README: all listed values are machine-learned estimates of what the stated method would give and should not be cited as calculations or measurements. Some random noise has been added.

The binding energy (neutral defects, positive if bound) that ML-estimated HSE assigns to the Hf_Ge-As_Ge associate in zinc-blende SiGe (ordered alloy phase) is 0.4 eV.
With the ML-estimated HSE functional, the binding energy (positive if they attract) (between neutral defects) for the complex formed by substitutional Zn on the Ge site and a Mn interstitial (Zn_Ge–Mnᵢ) in zinc-blende Si₀.₅Ge₀.₅ (F4̄3m, #216, an ordered alloy) works out to about 1.92 eV.
The table lists the ML-estimated HSE binding energy (positive if they attract) (between neutral defects) for Zn on Si's site next to Zn on Si's site in diamond cubic Si (Fd-3m) as about 1.7 eV.
For a complex of Ta at the Ge position and Mg at the Si position (Ta_Ge–Mg_Si) in zinc-blende SiGe (long-range-ordered alloy), we find the ML-estimated HSE binding energy (isolated defects minus complex) for neutral defects to be 1.2 eV.
The value we adopt for the ML-estimated HSE binding energy of the complex (energy released on pairing) for neutral pair from neutral constituents of the Ba_Ge-F_i complex in zinc blende Si0.5Ge0.5 (an ordered alloy) is about 1.9 eV.
We report the ML-estimated HSE binding energy (> 0 is attractive) for neutral pair from neutral constituents for Ga on Ge's site next to In on Ge's site in diamond-cubic Ge (Fd-3m) as 0.25 eV.
The binding energy (positive if they attract) (between neutral defects) for the Fe-Cu pair (Fe$_{i}$–Cu$_{Ge}$) in α-germanium, according to ML-estimated HSE, is 1.8 eV.
The complex binding energy (energy released on pairing) for neutral defects that ML-estimated HSE assigns to a cobalt–cobalt defect pair (Coᵢ–Co_Ge) in α-germanium is 1.46 eV.
The trapping energy (energy released when the neutral cluster binds one more neutral interstitial) that ML-estimated HSE assigns to the defect in diamond cubic Si (Fd-3m) made by adding an extra chromium atom between lattice sites to the dopant-decorated vacancy In3V is 1.5 eV.
With the ML-estimated HSE functional, the binding energy Eb (neutral defects, energy released on pairing) for the hydrogen–fluorine complex (H_{Ge}–Fᵢ) in zinc-blende Si₀.₅Ge₀.₅ (ordered alloy phase) works out to 2.3 eV.
For the E_bind for neutral defects (positive means attraction) for hafnium at an interstitial site paired with an arsenic substitutional on germanium (Hf_i–As_Ge) in zinc-blende SiGe (alloy in an ordered configuration), the ML-estimated HSE value is 0.43 eV.
For the (Na_Si + Hf_i) complex in Si-I, the ML-estimated HSE complex binding energy for neutral defects (> 0 is attractive) is 3.01 eV.
The table lists the ML-estimated HSE binding energy (positive if they attract) (between neutral defects) for In on Si's site next to interstitial Ru in zinc-blende SiGe (F-43m, an ordered alloy) as about 1.23 eV.
For the interstitial binding energy (relative to the existing neutral cluster and a distant neutral interstitial, positive if bound) for cobalt at an interstitial site held at a monovacancy with one S substituted in its first shell in diamond cubic Si, the ML-estimated HSE value is 3.62 eV.
The predicted association energy (neutral defects, energy cost of separating the pair) for interstitial Fe next to interstitial Ru in diamond cubic Si (Fd-3m), using ML-estimated HSE, is about 0.90 eV.
Question: For interstitial B next to interstitial Ru in diamond cubic Si (Fd-3m), what is the pairing energy (neutral pair from neutral constituents, > 0 is attractive) in ML-estimated HSE? Answer: 1.65 eV.
For interstitial boron held at the vacancy-centred S4V cluster in diamond-cubic Ge (Fd-3m), we find the ML-estimated HSE incremental binding energy (separate cluster and interstitial minus the combined complex, all neutral) to be 3.99 eV.
Property: E_b (> 0 is attractive) for neutral pair from neutral constituents; system: a complex of vanadium replacing Si and Ni replacing Ge in zinc blende SiGe (an ordered alloy); ML-estimated HSE value: about 2.0 eV.
